# Machine-learning estimates for materials that may not exist (not calculations)

[ML-r2SCAN] ZrRu₂Si₂ [I4/mmm]: bulk elastic modulus = 207 GPa
[ML-HSE06] Li₂BeSi₃O₈ [P2₁] (remark: without LO-TO splitting): highest-frequency Γ mode without LO–TO splitting = 1190 cm^-1
[ML-r²SCAN+rVV10] In₆Ga₂SeS₇ [Pm]: hole mass = 0.89 m0
[ML-r2SCAN] SrHfGe₃ [I4̄m2], (0 0 1) slab: E_vac − E_F = 2.75 eV
[ML-r2SCAN] Cs₂AgFeF₆ [P1̄]: hole mass = 2.50 m0
[ML-r²SCAN+rVV10] HfHg(CN)2I [Cmcm] (remark: without LO-TO splitting): highest-frequency Γ mode without LO–TO splitting = 2184 cm^-1
[ML-r2SCAN] Al₃Pd₃Pt₄Rh₄W₂ [P4/mmm]: estimated energy band gap = 0.00 eV
[ML-r2SCAN] Mg4Nb2Sn3Ir8Au3 [P-4m2]: elastic shear modulus = 68 GPa
[ML-r2SCAN] P₃TaGa₂ [P4/mmm]: ħω_p = 5.90 eV
[ML-HSE06] Pb₂AlSi₂O₇Cl [P4bm]: elastic shear modulus = 48.5 GPa
[ML-r2SCAN] K₄Sr₅Si₃F₄ [C222₁]: bulk elastic modulus = 29.0 GPa
[an ML model of the study of adsorption in HSE06 (starting from r²SCAN's structures)] Sr₃BiP₂ [P6̄2m], (101̄0) slab: HSE06-calculated sulfur adsorption energy ΔE_S = -1.51 eV
[ML-r²SCAN+rVV10] CoTa₂S₅ [Cmcm], (0 2 1) slab: E_vac − E_F = 5.43 eV
[ML-r2SCAN] MoIr [P6̄m2], (202̄1) slab: γ_surf = 3.09 J/m²
[ML-r²SCAN+rVV10] P6₃/mmc LaSeF(0001) deposited on R3̄m YOF(011̄2), fit 2 (remark: this method failed a lab check): work of separation = 0.93 J/m²
[an ML model of a dielectric-dependent hybrid+SOC] SrTi0.75Ge0.25O3/KNbO3 on PbHf0.75Ti0.25O3(001) (remark: this method failed a lab check): electron barrier from SrTi₀.₇₅Ge₀.₂₅O₃ into KNbO₃ = -0.67 eV
[ML-r²SCAN+rVV10] NaTl₂YBr₆ [P2/c]: hole mass = 1.64 m0
[ML-r²SCAN with HSE06 band edges] La₆Y₂Al₇RhO₂₄ [P2₁], O-site As, optimal growth conditions for forming the defect (remark: further charges may be stable): defect formation enthalpy with the Fermi energy at midgap = 6.61 eV
[ML-r2SCAN] Pt₃Tl–Al₂O₃ interface, with 2 O/nm² at the interface (remark: a learned potential made the glass): ideal work of separation with unrelaxed surfaces = 1.40 J/m²
[ML-r2SCAN] AgSi [Pnma], (101) surface: E_vac − E_F = 4.48 eV
[ML-r2SCAN] Sn₄BiAsRh₆ [P6̄2m]: bulk elastic modulus = 152 GPa
[ML-r²SCAN+rVV10 with HSE06 band edges] P4/mbm KAlF4(102) on F-43m AlSb(110): hole barrier from KAlF₄ into AlSb = -6.59 eV
[ML-r2SCAN] Ti₂PdPt₉ [P4/mmm]: bulk elastic modulus = 254 GPa
[ML-r²SCAN+rVV10] CsBaBr3 [Pnma], (001) surface, from the bulk band edges: ionization energy = 6.52 eV